A fitted model's guesses for possibly hypothetical materials (not simulated directly)

When CoIrAu2 in P4mm is calculated with ML-DFT (r2SCAN), the bare plasma frequency ωpl is 5.46 eV.

We ran ML-DFT (r2SCAN) on the (010) facet of CaIrCd2 in Cmcm and found that its work function is 2.80 eV.

When tetragonal GeO2(101) grown on orthorhombic LaCrO3(100) is calculated with ML-r²SCAN+rVV10 with HSE06 band edges, the valence band lineup (GeO2 measured from LaCrO3) is -0.48 eV.

We ran ML-r²SCAN with HSE06's shift on amorphous Hf97Y3 oxide (remark: a learned potential made the glass; this method failed a lab check) and found that its predicted Tauc gap is 5.46 eV.

We ran ML-DFT (r2SCAN) on Ba3Ti2Zn17Ga12 in I4/mmm and found that its bare plasma frequency ωpl is 2.99 eV.

When La2Be2SnO7 in P-42_1m is calculated with ML-DFT (r2SCAN), the modulus of rigidity (G) is 65 GPa.

We ran ML-DFT (r2SCAN) on HfGa3 on an AlGaAs2(001) substrate and found that its interface energy per unit area is 0.84 J/m².

We ran ML-DFT (r2SCAN) on the (01-12) facet of La3Ru2 in R-3c and found that its S adsorption energy (r2SCAN) is -3.27 eV.

We ran ML-DFT (r2SCAN) on O in Pd at 800 K and found that its Gibbs energy of GB segregation is -0.51 eV.

When ZrSi(210) covered by Cd(0001) is calculated with ML-r²SCAN+rVV10 (remark: this method failed a lab check), the interface separation energy is 1.47 J/m².

When the (010) facet of LaZnV2 in P2_1/c is calculated with ML-r²SCAN+rVV10, the surface energy per unit area is 1.36 J/m².

When La4GePSe2 in P2/m is calculated with ML-r²SCAN+rVV10, the enthalpy of formation is -1.92 eV atom⁻¹.

We ran ML-DFT (r2SCAN) on Sc2Cr3O12 (scandium chromate) in C2/m and found that its ε∞ (r2SCAN) is 3.95.

When NbCo2P5Pd13 in I4/m is calculated with ML-DFT (r2SCAN), the ρ(300 K) is 51 μΩ·cm.

When KBr(110) covered by Na(110) is calculated with ML-r²SCAN+rVV10 with HSE06 band edges, the Schottky barrier Φn is 0.94 eV.

When IrGa on In2AsP(001) is calculated with ML-DFT (r2SCAN), the interface energy per unit area is 0.68 J/m².